Estimated by a model fitted to DFT

Imma BaAg2(011) on I-42m Zr3GeO8(101) by surrogate r2SCAN+rVV10 (remark: this method failed a lab check: work of separation) → W_sep 1.89 J m-2